| crystal | space group | case | functional | remark | result |
|---|---|---|---|---|---|
| MoCsSbO<sub>5</sub> | P2<sub>1</sub>/c | - | ML-r2SCAN+rVV10 | - | bulk modulus 25.6 GPa |
| AlMgBaSi<sub>2</sub> | I-4m2 | - | ML-r2SCAN | - | plasma frequency 3.98 eV |
| In0.8125Al0.125Ga0.0625As/Al0.75Ga0.25As0.1875Sb0.8125 on InP(001) | - | - | ML-HSE06 + SOC | this method failed a lab check | hole barrier from the first layer into the second -0.40 eV |
| Ra2CeAg2S5 | C2/m | - | ML-r2SCAN+rVV10 | - | bulk modulus 53 GPa |
| TaBa<sub>2</sub>TlO<sub>6</sub> | I4/m | (114) surface plane | ML-r2SCAN | - | surface energy 1.13 J/m² |
| a-ZrO<sub>2</sub>–Nb<sub>2</sub>O<sub>5</sub>–Al<sub>2</sub>O<sub>3</sub>–HfO<sub>2</sub> (61.1 mol% ZrO<sub>2</sub>, 19.7 mol% Nb<sub>2</sub>O<sub>5</sub>, 7.6 mol% Al<sub>2</sub>O<sub>3</sub>, 11.5 mol% HfO<sub>2</sub>) | - | - | ML-r2SCAN+rVV10 | a learned potential made the glass | formation energy -3.34 eV/atom |
| Sr3Ni2O5 | Immm | - | ML-r2SCAN+U and HSE06 | - | static dielectric constant 12.0 |
| ScSrO<sub>2</sub> | Pmn2<sub>1</sub> | - | ML-r2SCAN | - | predicted band gap 0.00 eV |
| β-Ga<sub>2</sub>O<sub>3</sub>(100) covered by PdSi | - | - | ML-r2SCAN with HSE06 band edges | this method failed a lab check | electron barrier 0.39 eV |
| Sr<sub>4</sub>SeI<sub>6</sub> | P6<sub>3</sub>mc | for T = 300 K | ML-r2SCAN+rVV10 | - | isotopically pure lattice thermal conductivity 0.50 W/(m K) |
| VCs<sub>3</sub>Te<sub>4</sub> | P-43m | - | ML-r2SCAN | - | shear modulus 3.60 GPa |
| La<sub>4</sub>GeAs<sub>2</sub>Se | P2/m | (100) surface plane | ML-r2SCAN+rVV10 | - | work function 3.75 eV |
| R-3c InF3(01-12) on Pm-3m PbTiO3(100) | - | - | ML-r2SCAN+rVV10 with HSE06 band edges | - | valence offset (film less substrate) -4.02 eV |
| a-Ge<sub>29</sub>As<sub>29</sub>Se<sub>42</sub> (at.%) | - | - | ML-r2SCAN+D3 | a learned potential made the glass | formation energy -0.06 eV/atom |
| amorphous Cu90Y10 oxynitride with 48% N | - | - | ML-r2SCAN+rVV10 | a learned potential made the glass | Young's modulus 74 GPa |
| Ca<sub>3</sub>SiO | Pnma | H interstitial (H<sub>i</sub>), Δμ at the growth limit of lowest defect ΔH<sub>f</sub> | ML-r2SCAN with HSE06 band edges | further charges may be stable | formation energy with Fermi level in mid gap 1.06 eV |
| AgCs<sub>6</sub>Cl<sub>5</sub> | C2/m | - | ML-r2SCAN and r2SCAN+rVV10 | - | electronic permittivity 2.67 |
| Bi<sub>3</sub>CsSe<sub>5</sub> | P2<sub>1</sub>2<sub>1</sub>2<sub>1</sub> | - | ML-r2SCAN+rVV10 | - | bulk modulus 24.6 GPa |
| SrZnF<sub>4</sub>(001) [I4<sub>1</sub>/a] on top of CaSb<sub>4</sub>(101) [P4<sub>1</sub>2<sub>1</sub>2] | - | - | ML-r2SCAN+rVV10 | this method failed a lab check | work of separation 0.65 J/m² |
| InP | P6<sub>3</sub>mc | Tm incorporated on the In sublattice (TmIn), Δμ at the growth limit of lowest defect ΔH<sub>f</sub> | ML-r2SCAN+rVV10 with HSE06 band edges | further charges may be stable | formation energy with Fermi level in mid gap 1.56 eV |
| Mg<sub>3</sub>Li<sub>4</sub>Si<sub>2</sub>N<sub>6</sub> | C2/m | for T = 300 K | ML-r2SCAN | - | isotopically pure lattice thermal conductivity 6.7 W/(m K) |
| Au(111) on CaSnO3(001) (orthorhombic perovskite structure) | - | - | ML-r2SCAN+rVV10 with HSE06 band edges | - | electron barrier 1.32 eV |
| GaV<sub>3</sub>Nb<sub>4</sub>Be<sub>3</sub>Ti | P-6m2 | - | ML-r2SCAN | - | bulk modulus 155 GPa |
| InSeI | P21/c | - | ML-r2SCAN+rVV10 | - | formation energy -0.66 eV per atom |